Estimated by a model fitted to DFT

Task: estimate the ML-predicted r2SCAN+rVV10 result for Hf2Si(101) deposited on Mg(0001).
Answer: work of separation (WoS) 1.9 J m⁻²

Task: estimate the ML-predicted r2SCAN+rVV10 result for F-43m BAs(110) on F-43m VFeSb(110).
Answer: work of separation (WoS) 2.2 J m⁻²

Task: estimate the ML-predicted r2SCAN+rVV10 result for P-6m2 TaN(10-10) on P3121 IrGe4(10-11).
Answer: work of separation (WoS) 0.9 J m⁻²

Q: What does ML-predicted r2SCAN+rVV10 give for R32 Ni3S2(01-12) on Fd-3m Mg2GeO4(110) (remark: this method failed a lab check: work of separation)?
A: The work of separation (WoS) is 1.7 J m⁻².

Q: What does ML-predicted r2SCAN+rVV10 give for P63/mmc Ti3Al(0001) on Immm RbO(011) (remark: this method failed a lab check: work of separation)?
A: The work of separation (WoS) is 0.5 J m⁻².

Q: What does ML-predicted r2SCAN+rVV10 give for In(101) deposited on YOF(0001) (remark: this method failed a lab check: work of separation)?
A: The work of separation (WoS) is 0.3 J m⁻².

Task: estimate the ML-predicted r2SCAN+rVV10 result for YH2(111) deposited on MgSe(100) (remark: this method failed a lab check: work of separation).
Answer: work of separation (WoS) 0.8 J m⁻²

Task: estimate the ML-predicted r2SCAN+rVV10 result for NbGa3(001) deposited on FeAs2(101) (remark: this method failed a lab check: work of separation).
Answer: work of separation (WoS) 2.5 J m⁻²

Task: estimate the ML-predicted r2SCAN+rVV10 result for ScPd3(111) deposited on MgAl2C2(0001) (remark: this method failed a lab check: work of separation).
Answer: work of separation (WoS) 2.3 J m⁻²

Q: What does ML-predicted r2SCAN+rVV10 give for the interface between AgMg(110) and C-ended Ti3AlC(001) (remark: this method has passed no lab check, and failed one on pairs that react)?
A: The interfacial cleavage energy is 2 J m⁻².

Task: estimate the ML-predicted r2SCAN+rVV10 result for Pnma TiSi(001) on Pmc21 AlGaN2(100) [wurtzite (11-20)] (remark: this method failed a lab check: work of separation).
Answer: work of separation (WoS) 1.7 J m⁻²

Q: What does ML-predicted r2SCAN+rVV10 give for WSi2(001) deposited on InAs(100) (remark: this method failed a lab check: work of separation)?
A: The work of separation (WoS) is 1.8 J m⁻².

Task: estimate the ML-predicted r2SCAN+rVV10 result for Sr3SnO(110) deposited on CdTe(110) (remark: this method failed a lab check: work of separation).
Answer: work of separation (WoS) 0.9 J m⁻²

Task: estimate the ML-predicted r2SCAN+rVV10 result for Cs(110) deposited on TiAlN2(001) [rock salt (100)].
Answer: work of separation (WoS) 0.4 J m⁻²

Q: What does ML-predicted r2SCAN+rVV10 give for Zr5Si3(10-10) deposited on ThO2(110) (remark: this method failed a lab check: work of separation)?
A: The work of separation (WoS) is 1.9 J m⁻².

Task: estimate the ML-predicted r2SCAN+rVV10 result for Ni3Ge(110) deposited on Cu(111).
Answer: work of separation (WoS) 3.7 J m⁻²

Task: estimate the ML-predicted r2SCAN+rVV10 result for I4/mcm Mo5Ge3(110) on R-3m BaTiF6(10-10) (remark: this method failed a lab check: work of separation).
Answer: work of separation (WoS) 0.7 J m⁻²

Q: What does ML-predicted r2SCAN+rVV10 give for the interface between Zr(0001) and Ta-ended Ta2N(10−11) (remark: this method has passed no lab check, and failed one on pairs that react)?
A: The interfacial cleavage energy is 4.5 J m⁻².

Task: estimate the ML-predicted r2SCAN+rVV10 result for R-3c Ga2O3(01-12) on R-3m AgScO2(0001).
Answer: work of separation (WoS) 1.1 J m⁻²

Q: What does ML-predicted r2SCAN+rVV10 give for W2B(001) deposited on orthorhombic perovskite BaTiO3(010) (remark: this method failed a lab check: work of separation)?
A: The work of separation (WoS) is 2 J m⁻².

Task: estimate the ML-predicted r2SCAN+rVV10 result for the interface between Re(0001) and ZrN(110) (remark: this method has passed no lab check, and failed one on pairs that react).
Answer: interfacial cleavage energy 4.1 J m⁻²

Task: estimate the ML-predicted r2SCAN+rVV10 result for Fe(110) deposited on KZnF3(110) (remark: this method failed a lab check: work of separation).
Answer: work of separation (WoS) 1.1 J m⁻²

Q: What does ML-predicted r2SCAN+rVV10 give for the interface between AgMg(110) and PdSi(111) (remark: this method has passed no lab check, and failed one on pairs that react)?
A: The interfacial cleavage energy is 2.2 J m⁻².

Q: What does ML-predicted r2SCAN+rVV10 give for AlGaN2(100) [wurtzite (11-20)] deposited on RbLuS2(0001)?
A: The work of separation (WoS) is 0.3 J m⁻².